Surrogate-model predictions

| crystal | case | functional | hopping barrier for long-range diffusion [eV] |
|---|---|---|---|
| tetragonal ZrO2 | diffusing Sc interstitials in the +3 charge state | ML-predicted r2SCAN | 2.38 |